These notes report only estimates from a machine-learned model of what the named methods would give, not calculations or measurements. Some random noise has been added.

Evaluating the energy of segregation (dopant at the optimal interface site minus dopant in the semiconductor) for one nickel atom in an interstitial position at the interface that Si(001) forms with Nb3Rh (remark: an idealized interface) with estimated r2SCAN gives -1.4 eV.
For a monovacancy with three S substituted in its first shell in diamond cubic Si (Fd-3m), the total complex binding energy (summed formation energies of the neutral constituents minus that of the neutral cluster) expected from estimated HSE06 is 8.5 eV.
Going by estimated r2SCAN, the segregation energy for one iron atom in an interstitial position located at the Si(111)/Nb3Ge boundary (remark: an idealized interface) should be -2.70 eV.
For reference, the estimated HSE06 binding energy (positive if they attract) (between neutral defects) for a C substitutional on O complexed with a Pd substitutional on Zn in wurtzite ZnO is 3.4 eV.
Note on a defect pair of Sb at the N position and S at the N position (Sb$_{\mathrm{N}}$–S$_{\mathrm{N}}$) in zinc-blende BN: binding energy (positive if they attract) (between neutral defects) with estimated HSE06 is about 0.8 eV.
Here the neutral binding energy (referenced to the two isolated neutral defects, positive if pairing is favoured) for bismuth substituting for W adjacent to an extra scandium atom on the monolayer in 1L-WS2 is given by estimated HSE06 as 3.1 eV.
If estimated HSE06 is used for 1L-WSe2 with one platinum atom adsorbed on the sheet sitting right next to the Ga_W substitutional defect, the resulting pair binding energy (neutral charge states, negative if unbound) is about 2.8 eV.
The estimated r2SCAN+rVV10 result for the work of separation of a layer of Pt3Sn(111) on a substrate of rhombohedral trifluoride-structured AlF3(01-12) with 2.1 carbon atoms per square nanometre sandwiched between them (remark: this method failed a lab check: a work of adhesion's change between two substrates) is 0.4 J m⁻².
Estimated HSE06 puts the binding energy of the complex (neutral pair from neutral constituents, isolated defects minus complex) for the complex formed by an interstitial aluminum atom and an interstitial platinum atom in diamond-cubic germanium (Fd$\bar{3}$m, no. 227) at 1.2 eV.
The estimated r2SCAN functional places the interface segregation energy (lowest-energy interface site minus semiconductor bulk site) for one ruthenium atom in an interstitial position at the interface of PtGa2 on Si(111) (remark: an idealized interface) at -1.8 eV.
When the Zn-Ru pair (Znᵢ–Ru_{Si}) in zinc-blende SiGe (F4̄3m, an ordered alloy) is treated with estimated HSE06, the Eb for neutral defects (energy released on pairing) is 1.8 eV.
Property: full dissociation energy (cost of separating the cluster into a vacancy and individual dopants, all neutral); system: the vacancy-centred SIn2V cluster in elemental silicon-I; estimated HSE06 value: 6.4 eV.
The value we adopt for the estimated HSE06 E$_b$ for neutral defects (> 0 is attractive) of a vacancy–bromine defect pair (VSi–BrO) in hafnon (hafnium(IV) silicate) is 7.95 eV.
Turning to P on Ge's site next to interstitial Cr in alpha-quartz GeO2 (P3121), the estimated HSE06 binding energy (positive if they attract) (between neutral defects) amounts to 0.5 eV.
Going by estimated HSE06, the complex binding energy (neutral defects, positive = bound) for the manganese–palladium complex (Mn_i–Pd_Al) in wurtzite aluminum nitride should be 2.68 eV.
The short answer is that the estimated HSE06 pairing energy for neutral defects (isolated defects minus complex) for H on O's site next to W on Si's site in HfSiO4 (I41/amd) is about 0.32 eV.
Here the binding energy (positive if they attract) (between neutral defects) for substitutional zinc on the lanthanum site neighboring a sodium interstitial defect (Zn_La–Na_i) in rhombohedral AlLaO3 is given by estimated HSE06 as 6.5 eV.
Estimated r2SCAN puts the dopant segregation energy (positive if the dopant prefers the semiconductor interior to every interface site) for a substitutional selenium atom at an interface site in the NbAu2/Si(001) stack (remark: an idealized interface) at -2.3 eV.
